Provenance: each value below was estimated by a machine-learned model emulating the named method, and none was calculated or measured. Some random noise has been added.

The short answer is that the ML-estimated HSE06 pair binding strength (energy by which the neutral pair lies below its separate neutral constituents) for a complex of the In_Si substitutional defect and a single Bi atom replacing Ge at nearest-neighbour separation in SiGe, ordered as zinc blende (the real alloy is random) is 1.7 eV.
This section concerns a dopant-vacancy complex of composition PIn2V in Ge, whose total association energy (energy released when the vacancy and all dopants come together, all species neutral) in ML-estimated HSE06 is 3.35 eV.
This section concerns the Pd interstitial and Al on a host lattice site on neighbouring sites in silicon, whose association energy (energy released on pairing, with all species neutral) in ML-estimated HSE06 is 1.50 eV.
For Ca occupying one Ge site and substitutional vanadium on the Si site in adjacent positions in the SiGe (F-43m) lattice, we find the ML-estimated HSE06 defect binding energy (pair and separate parts all uncharged, positive means bound) to be 3.06 eV.
For a complex of the Y-on-Ge substitution and Bi on the Si sublattice at nearest-neighbour separation in SiGe, ML-estimated HSE06 gives the binding energy (energy released when two neutral defects form a neutral pair) as about 2.20 eV.
If you need the binding energy (cost of moving the two defects far apart, all species neutral) for the vanadium-on-Ge substitution with a single vanadium atom replacing Ge as its nearest neighbour in Ge (Fd-3m), ML-estimated HSE06 gives 1.4 eV.
Within the ML-estimated HSE06 approximation, the binding energy for an interstitial B atom paired with a single P atom replacing Ge at nearest-neighbour distance in SiGe, ordered as zinc blende (the real alloy is random) (remark: all defects neutral) takes the value 1.8 eV.
Entry for a vacancy decorated with two Bi and one N on adjacent substitutional sites in Ge: ML-estimated HSE06 full dissociation energy (cost of separating the cluster into a vacancy and individual dopants, all neutral) = 5.46 eV.
The short answer is that the ML-estimated HSE06 total neutral-cluster binding energy for a monovacancy with one Be and two C substituted in its first shell in silicon is 2.5 eV.
Method: ML-estimated HSE06; property: pairing energy (isolated neutral defects minus neutral pair, positive if bound); structure: a single B interstitial in the first coordination shell of a single Cd atom replacing Si in silicon; value: 2.4 eV.
When a complex of As occupying one Si site and the Ti interstitial at nearest-neighbour separation in Si (Fd-3m) (remark: all defects neutral) is treated with ML-estimated HSE06, the pair binding energy is about 0.6 eV.
The ML-estimated HSE06 result for the pair binding strength (energy by which the neutral pair lies below its separate neutral constituents) of Ni at an interstitial site and Zr occupying one Si site on neighbouring sites in Si (Fd-3m) is 2.13 eV.
